Estimated by a model fitted to DFT

estimated r2SCAN+rVV10 run on Fd-3m ZrW2(110) on R3m NiS(11-20) finished: W_sep = 4.21 J/m^2
estimated r2SCAN+rVV10 run on tetragonal TiGa3(101)/trigonal Zr5Te6(10-10) stack finished: W_sep = 1.81 J/m^2
estimated r2SCAN+rVV10 run on cubic Mo3Si(111)/hexagonal Si3N4(11-20) stack (remark: this method failed a lab check: work of separation) finished: W_sep = 2.99 J/m^2
estimated r2SCAN+rVV10 run on Pm-3m PrHg(110) on Cmm2 V2MoO8(010) (remark: this method failed a lab check: work of separation) finished: W_sep = 3.14 J/m^2